Estimated by a model fitted to DFT

We ran estimated r²SCAN+rVV10 on Pm-3m SrTl(110) on P4/nmm SrTiN2(001) (remark: this method failed a lab check: work of separation) and found that its work of separation is 0.7 J/m².
We ran estimated r²SCAN+rVV10 on a hexagonal GaN(11$\bar{2}$0)/cubic LaAlO$_{3}$(110) stack and found that its work of separation is 1.7 J/m².
When P6/mmm TaB2(10-11) on I4/mmm In(001) is calculated with estimated r²SCAN+rVV10, the work of separation is 1.6 J/m².
We ran estimated r²SCAN+rVV10 on a TaSb$_{2}$(001)/Ta$_{2}$N(0001) stack and found that its work of separation is 4.4 J/m².
When the NdGa2 (0001) [P6/mmm]/BaSnF6 (11-20) [R-3] interface is calculated with estimated r²SCAN+rVV10 (remark: this method failed a lab check: work of separation), the work of separation is 2.7 J/m².
When a HfGe$_{2}$(010)/LaCuO$_{3}$(10$\bar{1}$4) stack is calculated with estimated r²SCAN+rVV10, the work of separation is 4 J/m².
We ran estimated r²SCAN+rVV10 on a Ta$_{5}$N$_{6}$(10$\bar{1}$0)/triclinic HfZrO$_{4}$(001) [baddeleyite (001)] stack (remark: this method failed a lab check: work of separation) and found that its work of separation is 2.9 J/m².
We ran estimated r²SCAN+rVV10 on an YPd$_{3}$(111)/Pt$_{2}$Ge(11$\bar{2}$1) stack and found that its work of separation is 3.1 J/m².
We ran estimated r²SCAN+rVV10 on a Co$_{2}$Si(001)/Ba$_{2}$Nb$_{5}$O$_{9}$(001) stack and found that its work of separation is 1.8 J/m².
When a KZnF$_{3}$(110)/SiO$_{2}$(100) (I$\bar{4}$2d) stack is calculated with estimated r²SCAN+rVV10, the work of separation is 2.1 J/m².
When a tetragonal BaTiO$_{3}$(100)/SrZn$_{2}$As$_{2}$(10$\bar{1}$1) stack is calculated with estimated r²SCAN+rVV10, the work of separation is 1.2 J/m².
We ran estimated r²SCAN+rVV10 on a CoPt(001)/monoclinic Al$_{2}$O$_{3}$(100) stack (remark: this method failed a lab check: work of separation) and found that its work of separation is 0.7 J/m².
When Pm-3m TbHg(110) on I41/amd TiO2(101) is calculated with estimated r²SCAN+rVV10 (remark: this method failed a lab check: work of separation), the work of separation is 2.3 J/m².
When a Cu$_{2}$GeTe$_{3}$(101)/K(111) stack is calculated with estimated r²SCAN+rVV10, the work of separation is 1 J/m².
We ran estimated r²SCAN+rVV10 on a SrAg$_{5}$(11$\bar{2}$1)/TiSb$_{2}$(112) stack and found that its work of separation is 1.8 J/m².
When Fd-3m C(100) on Fm-3m SrCl2(111) is calculated with estimated r²SCAN+rVV10, the work of separation is 0 J/m².
We ran estimated r²SCAN+rVV10 on an Y$_{2}$GeO$_{5}$(10$\bar{1}$)/BiF$_{3}$(010) stack and found that its work of separation is 1.1 J/m².
We ran estimated r²SCAN+rVV10 on a CsCl(110)/Nd$_{2}$S$_{3}$(101) stack and found that its work of separation is 0.5 J/m².
We ran estimated r²SCAN+rVV10 on Pm-3m TiRe(110) on Fd-3m LaPt2(100) and found that its work of separation is 3.7 J/m².
When an Ag$_{2}$O(110)/Ag$_{2}$MoO$_{4}$(111) stack is calculated with estimated r²SCAN+rVV10, the work of separation is 1 J/m².
When a LaH$_{2}$(111)/MgAl$_{2}$C$_{2}$(0001) stack is calculated with estimated r²SCAN+rVV10 (remark: this method failed a lab check: work of separation), the work of separation is 1 J/m².
We ran estimated r²SCAN+rVV10 on a K$_{2}$S$_{3}$(010)/SrMnO$_{3}$(100) stack and found that its work of separation is 1.3 J/m².
We ran estimated r²SCAN+rVV10 on Cmcm NbB(010) on I41/amd YPO4(110) (remark: this method failed a lab check: work of separation) and found that its work of separation is 1.6 J/m².
When Cu$_{3}$Au(111)/MgCO$_{3}$(10$\bar{1}$4) is calculated with estimated r²SCAN+rVV10 (remark: this method failed a lab check: a work of adhesion's change between two substrates), the work of separation is 0.5 J/m².